ML estimates for materials that may not exist

Q: What does ML-DFT (r2SCAN) give for amorphous B0.56Zr0.32Mo0.12 (remark: a learned potential made the glass)?
A: The formation energy is -0.45 eV/atom.

Task: estimate the ML-r2SCAN+rVV10 result for amorphous In0.48Zn0.3Zr0.22Ox (remark: a learned potential made the glass).
Answer: formation energy -2.20 eV/atom

Q: What does ML-r2SCAN+rVV10 give for amorphous Sn45Ge41In14 oxide (remark: a learned potential made the glass)?
A: The formation energy is -1.71 eV/atom.

Q: What does ML-r2SCAN+rVV10 give for amorphous Ta0.67Al0.24La0.09Ox (remark: a learned potential made the glass)?
A: The formation energy is -3.14 eV/atom.

Q: What does ML-r2SCAN+rVV10 give for amorphous magnesium aluminum oxynitride (Mg0.59Al0.41O0.517N0.459) (remark: a learned potential made the glass)?
A: The formation energy is -2.05 eV/atom.

Q: What does ML-r2SCAN+rVV10 give for amorphous zinc indium oxide (Zn0.85In0.15O1.075) (remark: a learned potential made the glass)?
A: The formation energy is -1.56 eV/atom.

Q: What does ML-r2SCAN+rVV10 give for amorphous W0.51B0.32Si0.17Ox (remark: a learned potential made the glass)?
A: The formation energy is -2.37 eV/atom.

Q: What does ML-r2SCAN+rVV10 give for amorphous La0.8Zr0.2Ox (remark: a learned potential made the glass)?
A: The formation energy is -3.70 eV/atom.

Task: estimate the ML-r2SCAN+rVV10 result for amorphous Ge0.38Ga0.29Te0.26Sb0.07 (remark: a learned potential made the glass).
Answer: formation energy -0.03 eV/atom

Q: What does ML-r2SCAN+rVV10 give for amorphous Lu0.95Hf0.05Ox (remark: a learned potential made the glass)?
A: The formation energy is -3.69 eV/atom.

Task: estimate the ML-r2SCAN+rVV10 result for amorphous Sn67Si33 oxide (remark: a learned potential made the glass).
Answer: formation energy -2.08 eV/atom

Q: What does ML-r2SCAN+rVV10 give for amorphous lanthanum silicon oxynitride (La0.92Si0.08O0.869N0.448) (remark: a learned potential made the glass)?
A: The formation energy is -2.82 eV/atom.

Task: estimate the ML-DFT (r2SCAN) result for Co0.4Zr0.23Ni0.22Ta0.15 glass (remark: a learned potential made the glass).
Answer: formation energy -0.09 eV/atom

Q: What does ML-DFT (r2SCAN) give for Co0.75B0.13Mo0.12 glass (remark: a learned potential made the glass)?
A: The formation energy is 0.12 eV/atom.

Q: What does ML-r2SCAN+rVV10 give for amorphous Te0.53Sb0.25Si0.17Ag0.05 (remark: a learned potential made the glass)?
A: The formation energy is 0.06 eV/atom.

Q: What does ML-r2SCAN+rVV10 give for amorphous tellurium germanium oxide (Ge/(Te+Ge) = 0.21) (remark: a learned potential made the glass)?
A: The formation energy is -1.22 eV/atom.

Task: estimate the ML-r2SCAN+rVV10 result for amorphous In0.81Ge0.12La0.07Ox (remark: a learned potential made the glass).
Answer: formation energy -1.92 eV/atom

Q: What does ML-r2SCAN+rVV10 give for amorphous Si0.62K0.21P0.17Ox (remark: a learned potential made the glass)?
A: The formation energy is -2.78 eV/atom.

Q: What does ML-DFT (r2SCAN) give for amorphous Au76K11B9Si4 (remark: a learned potential made the glass)?
A: The formation energy is -0.15 eV/atom.

Task: estimate the ML-r2SCAN+rVV10 result for amorphous B54Si32K14 oxide (remark: a learned potential made the glass).
Answer: formation energy -2.67 eV/atom

Q: What does ML-r2SCAN+rVV10 give for amorphous Zr58Mo42 oxide (remark: a learned potential made the glass)?
A: The formation energy is -3.02 eV/atom.

Task: estimate the ML-r2SCAN+rVV10 result for amorphous Al0.69Si0.18Mg0.13Ox (remark: a learned potential made the glass).
Answer: formation energy -3.14 eV/atom

Q: What does ML-r2SCAN+rVV10 give for amorphous Si0.66Al0.27Ge0.07Ox (remark: a learned potential made the glass)?
A: The formation energy is -2.91 eV/atom.

Task: estimate the ML-r2SCAN+rVV10 result for amorphous Hf50Te39Ti11 oxide (remark: a learned potential made the glass).
Answer: formation energy -2.65 eV/atom